Output of a DFT surrogate for known or invented materials

ML-DFT-r2SCAN run on trigonal FeMnGaC in P-3m1 finished: slope of ln(magnetic moment) vs. ln(volume) = 1.08
ML-DFT-r2SCAN run on monoclinic Zr4Mg3Co2 in P2/m finished: slope of ln(magnetic moment) vs. ln(volume) = 2.56
ML-r2SCAN+U run on SrCaMnTiO6 in P4mm finished: slope of ln(magnetic moment) vs. ln(volume) = 0.50
ML-r2SCAN+U run on Na3TmFe2Se6O18 in Pna21 (remark: 4f moments left out) finished: slope of ln(magnetic moment) vs. ln(volume) = 0.02
ML-DFT-r2SCAN run on tetragonal Ba8NiPt9Au5 in I4/mmm finished: slope of ln(magnetic moment) vs. ln(volume) = 1.43
ML-DFT-r2SCAN run on Mg4FeRu in I422 finished: slope of ln(magnetic moment) vs. ln(volume) = 0.60
ML-r2SCAN+U run on Ba2MnTeO6 in Fm-3m finished: slope of ln(magnetic moment) vs. ln(volume) = 0.06
ML-DFT-r2SCAN run on tetragonal VMg5Al in P4/mmm finished: slope of ln(magnetic moment) vs. ln(volume) = 0.70